Rough figures, taken from calculations and perturbed at random.

This section concerns In0.75Ga0.25Sb/In0.4375Al0.4375Ga0.125Sb on In0.625Ga0.375Sb(001), whose conduction band offset of In₀.₄₃₇₅Al₀.₄₃₇₅Ga₀.₁₂₅Sb with respect to In₀.₇₅Ga₀.₂₅Sb in approximate HSE06+SOC is 0.5 eV.
The table lists the approximate PBE0 charge-state transition level (+/0) referenced to the VBM for the Nb–H complex (Nb_Hf–Hᵢ) in monoclinic HfO₂ as about 3.62 eV.
The predicted binding energy Eb (V_Ga[0] + Fᵢ[+] -> (V_Ga-Fᵢ)[+], > 0 is attractive) for a vacancy of Ga next to interstitial F in wurtzite GaN (P63mc) (remark: v_Ga–F_i can rearrange into a lower defect; F_i can rearrange into a lower defect), using approximate DFT (r2SCAN), is about 2.73 eV.
The predicted binding energy Eb (neutral defects, > 0 is attractive) for the As–Mg complex (As_N–Mg_Ga) in GaN (remark: As_N–Mg_Ga can rearrange into a lower defect), using approximate hybrid DFT (HSE06), is about 0.7 eV.
Applied to the C–H complex (C_As–Hᵢ) in c-BAs, approximate hybrid DFT (HSE06) gives the binding energy Eb (n-type limit, EF = Ec, > 0 is attractive) as 0.5 eV.
Estimated valence band offset of In₂Se₃-tet with respect to WSi₂N₄ for a WSi₂N₄/In2Se3-tet heterobilayer (remark: this method failed a lab check: barrier for holes) (approximate r²SCAN+rVV10 with HSE06 band edges): about 0.26 eV.
In approximate r²SCAN+rVV10 with HSE06 band edges, the valence band offset of WTe₂ with respect to MoSeTe associated with a MoSeTe/WTe₂ heterobilayer (remark: this method failed a lab check: barrier for holes) is 0.28 eV.
For the charge-state transition level (0/−) under the CBM for the Mg–Zn complex (Mg_Ga–Zn_Ga) in GaN, the approximate hybrid DFT (HSE06) value is 3.02 eV.
For vanadium migration by the vacancy mechanism in Ag (Fm-3m, fcc, on Ag's site, paired with a vacancy of Ag), the highest solute-jump saddle-point energy Esp at the approximate DFT (r2SCAN) level of theory is about 0.46 eV.
According to approximate hybrid DFT (HSE06), the binding energy Eb (neutral defects, > 0 is attractive) for the Si–Zr complex (Si_Hf–Zr_Hf) in monoclinic HfO₂ equals -0.04 eV.
For a system consisting of interstitial Sb diffusion in 3C-SiC (triply positive) (remark: r2SCAN's barrier changed by -0.59 eV from the smaller supercell to the larger, so it may not be converged in the cell's size; In r2SCAN a form with the displaced host atom further from the guest, or the host further rearranged, lies up to 0.5 eV below the lowest compact form), the approximate DFT (r2SCAN) barrier to long-range migration in three dimensions is about 3.5 eV.
For P42/mnm GeO2(100) on P4mm BaTiO3(100), the conduction band offset of GeO₂ with respect to BaTiO₃ expected from approximate r²SCAN+rVV10 with HSE06 band edges is about -0.11 eV.
Entry for F on O's site next to N on O's site in monoclinic HfO2 (P21/c): approximate DFT (r2SCAN) binding energy Eb (F_O[+] + N_O[4+] -> (F_O-N_O)[5+], > 0 is attractive) = -1.2 eV.
The metastable charge-state transition level (0/−) referenced to the VBM that approximate DFT (r2SCAN) assigns to the F–Si complex (F_O–Si_Sc) in cubic Sc₂O₃ is about 4.5 eV.
When the N–vacancy complex (N_O–V_O) in zircon-type HfSiO₄ (remark: some electrons of v_O(-3) may be the host's own) is treated with approximate hybrid DFT (HSE06), the binding energy Eb (n-type limit, EF = Ec, > 0 is attractive) is about -0.57 eV.
